# Predictions of a model fitted to DFT for real and hypothetical materials

We ran ML-RPBE on the (010) facet of TaMo7PdAu3 in C2/m, No. 12 and found that its RPBE-calculated hydrogen adsorption energy ΔE_H* is -0.3 eV.
When the (10-1) facet of PdFeO3 in P21/c, No. 14 (from the bulk band edges) is calculated with ML-HSE06 hybrid DFT, the ionization energy is 6.8 eV.
We ran ML-r2SCAN+rVV10 on YHSe2 in R3m, No. 160 and found that its electron band mass is 0.6 mₑ.
When C in hcp Co at 600 K is calculated with ML-r2SCAN meta-GGA, the grain boundary segregation free energy is -0.6 eV.
We ran ML-r2SCAN meta-GGA on PdPt2Sn4 in C2/m, No. 12 and found that its plasma frequency ω_p is 5.5 eV.
We ran ML-r2SCAN meta-GGA on Na2CoTiO4 in I-4 and found that its electron band mass is 2.2 mₑ.
When CsY3In2Se6 in P-1, No. 2 is calculated with ML-r2SCAN meta-GGA, the total (electronic + ionic) dielectric constant is 20.
When Mg2SeS in I-42d (temperature: 300) is calculated with ML-r2SCAN+rVV10, the isotropic average of the lattice thermal conductivity tensor at room temperature without isotopic disorder (phonon Boltzmann equation, r2SCAN meta-GGA) is 15 W m⁻¹ K⁻¹.
We ran ML-r2SCAN meta-GGA on the (111) facet of Zr5F3 in I4/mcm, No. 140 and found that its WF is 3.4 eV.
When C16H16BrNO2 in P-1, No. 2 is calculated with ML-r2SCAN+rVV10, quasi-harmonic to first order, the r2SCAN-calculated average linear thermal expansivity at room temperature is 22 ppm/K.
When the point defect Bi_i in bismuth oxide in C2/c, No. 15 (in the growth that favours it most) is calculated with ML-r2SCAN+rVV10 with HSE06 band edges (remark: further charges may be stable), the energy of defect formation with the Fermi level at the gap centre is 2.1 eV.
We ran ML-r2SCAN meta-GGA on a-SiO2/(Al,V)O_x/a-HfO2 (Al:V = 50:50 in the interlayer) (remark: a learned potential made the glass; this method failed a lab check; the HfO2 is largely crystalline) and found that its threshold voltage shift is 0.03 V.
When Y8NiCu2 in C2/m, No. 12 is calculated with ML-r2SCAN meta-GGA, the predicted band gap is 0.0 eV.
When the (010) surface of Hf2CO2 in P-1 is calculated with ML-r2SCAN+rVV10, the ionization energy is 4.7 eV.
When Ge–Sb–Se glass (20 at.% Ge, 23 at.% Sb and 57 at.% Se) is calculated with ML-r2SCAN+rVV10 (remark: a learned potential made the glass), the formation energy is -0.2 eV per atom.
When the point defect V_Si^× in Li2Zr3Sc3Si5 in P-62m, No. 189 (Si-rich) is calculated with ML-r2SCAN meta-GGA, the E_f is 3.0 eV.
We ran ML-r2SCAN meta-GGA on Cd2SeTe(110) with a PtAl2 overlayer and found that its interfacial energy is 0.8 J/m^2.
When InAs(001) with a ScNi overlayer is calculated with ML-r2SCAN meta-GGA, the interfacial energy is -0.5 J/m^2.
When Ti–Si–N–H glass (24 at.% Ti, 24 at.% Si, 41 at.% N and 11 at.% H, mass density 2.541 g cm⁻³) is calculated with ML-r2SCAN+rVV10 (remark: a learned potential made the glass), the formation energy is -1.1 eV per atom.
When a film of Au(111) on rock salt-structured NbC(110) is calculated with ML-r2SCAN+rVV10 (remark: this method failed a lab check), the work of separation is 2.8 J/m^2.
We ran ML-r2SCAN+rVV10 on cubic CuI(110) covered by ErSb(100) (remark: this method failed a lab check) and found that its work of separation is 0.5 J/m^2.
We ran ML-r2SCAN meta-GGA on the (010) surface of Sc3Ti2Si3 in Cmcm and found that its E_surf is 1.3 J/m^2.
We ran ML-r2SCAN meta-GGA on Sc5CoAg4 in P4/mmm, No. 123 and found that its plasma frequency ω_p is 4.5 eV.
We ran ML-r2SCAN+rVV10 on a film of Ag(111) on Si-terminated caesium chloride-structured RuSi(111) (remark: this method failed a lab check) and found that its work of separation is 2.2 J/m^2.